Machine-learning estimates, not calculations

Q: What does surrogate r2SCAN give for diffusion of interstitial Al in diamond-cubic Si [Fd3̄m] (q=+3)?
A: The migration barrier is 1.02 eV.

Q: What does ML-estimated HSE06 give for Fe at an interstitial site adjacent to vanadium at an interstitial site in molybdenite (MoS₂) [P6₃/mmc] (remark: shallow levels aren't counted)?
A: The transition level above valence band (+3/+2) is 0.41 eV.

Task: estimate the ML-HSE06 result for the Y_Zn-Liᵢ complex in wurtzite ZnO [P6₃mc].
Answer: binding energy (positive if they attract) (between neutral defects) -0.39 eV

Q: What does ML-HSE06 give for Ge migration by the interstitial mechanism in InP [F-43m] (zinc-blende, charge +1)?
A: The migration barrier is 0.94 eV.

Q: What does ML-estimated HSE06 give for the Sc_Hf-Ta_Hf complex in baddeleyite-type HfO₂?
A: The binding energy (positive if they attract) (Sc_Hf(-1) + Ta_Hf(+1) → Sc_Hf–Ta_Hf(0)) is 0.29 eV.

Task: estimate the estimated HSE06 result for diffusion of interstitial Sc in bulk 2H-WSe₂ [P6₃/mmc] (q=+1).
Answer: migration barrier 1.38 eV

Task: estimate the ML-r2SCAN result for diffusion of interstitial Hf in bixbyite Y₂O₃ [Ia3̄] (q=+2).
Answer: migration barrier 2.1 eV

Q: What does ML-HSE06 give for the Li_Al-Liᵢ complex in wurtzite AlN [P6₃mc]?
A: The binding energy (positive if they attract) (Li_Al(0) + Li_i(+1) → Li_Al–Li_i(+1)) is 0.85 eV.

Task: estimate the ML-predicted HSE06 result for the Nb_Zr-Zr_O complex in monoclinic ZrO₂.
Answer: binding energy (positive if they attract) (Nb_Zr(+1) + Zr_O(+2) → Nb_Zr–Zr_O(+3)) 0.7 eV

Q: What does surrogate HSE06 give for diffusion of interstitial Cr in wurtzite GaN [P6₃mc] (q=+4)?
A: The migration barrier is 1.87 eV.

Q: What does surrogate HSE06 give for the Fe_Mg-Hᵢ complex in periclase (MgO)?
A: The binding energy (positive if they attract) (Fe_Mg(+1) + H_i(+1) → Fe_Mg–H_i(+2)) is -0.36 eV.

Task: estimate the ML-HSE06 result for the Ca_Zr-P_Zr complex in zircon-type ZrSiO₄.
Answer: binding energy (positive if they attract) (Ca_Zr(-1) + P_Zr(+1) → Ca_Zr–P_Zr(0)) 1.05 eV

Task: estimate the ML-estimated HSE06 result for the Be_La-Mg_Al complex in rhombohedral LaAlO₃ (remark: shallow levels aren't counted).
Answer: transition level above valence band (+3/+2) 0.03 eV

Q: What does surrogate HSE06 give for the Si_Ga-Ti_Ga complex in zinc-blende GaAs (remark: shallow levels aren't counted)?
A: The transition level above valence band (+2/+1) is 0.39 eV.

Task: estimate the estimated HSE06 result for the As_N-In_Si complex in β-Si₃N₄.
Answer: binding energy (positive if they attract) (As_N(0) + In_Si(-1) → As_N–In_Si(-1)) -0.17 eV

Q: What does ML-estimated HSE06 give for the Ga_Cu-Zn_Cu complex in cuprite (Cu₂O) (remark: shallow levels aren't counted)?
A: The transition level above valence band (+1/0) is 1.61 eV.

Task: estimate the estimated HSE06 result for the Ag_Hf-N_O complex in zircon-type HfSiO₄.
Answer: binding energy (positive if they attract) (Fermi level at the valence band's top) 2.95 eV

Task: estimate the ML-estimated HSE06 result for the Fe_Ga-Mo_Ga complex in β-Ga₂O₃ [C2/m] (remark: shallow levels aren't counted).
Answer: transition level above valence band (+1/0) 3.05 eV

Q: What does surrogate HSE06 give for the Hf_Ge-Hᵢ complex in diamond-cubic Ge [Fd3̄m]?
A: The binding energy (positive if they attract) (Fermi level at mid-gap) is 0.38 eV.

Q: What does ML-HSE06 give for Ga on Ti's site next to interstitial Cr in rutile TiO2 [P42/mnm] (remark: shallow levels aren't counted)?
A: The transition level above valence band (+1/0) is 2.39 eV.

Task: estimate the ML-predicted HSE06 result for the S_Si-Y_C complex in 4H-SiC (remark: shallow levels aren't counted).
Answer: transition level above valence band (+2/+1) 0.89 eV

Task: estimate the ML-HSE06 result for the W_Zn-Oᵢ complex in zinc-blende ZnS [F4̄3m] (remark: shallow levels aren't counted).
Answer: transition level above valence band (0/-1) 2.39 eV

Task: estimate the ML-estimated HSE06 result for the Li_C-Si_C complex in C [Fd3̄m].
Answer: binding energy (positive if they attract) (Li_C(-3) + Si_C(0) → Li_C–Si_C(-3)) -1.21 eV

Task: estimate the ML-predicted r2SCAN result for the Cd–vacancy pair moving on the Al sublattice in θ-Al₂O₃ [C2/m] (q=-4).
Answer: migration barrier 2.39 eV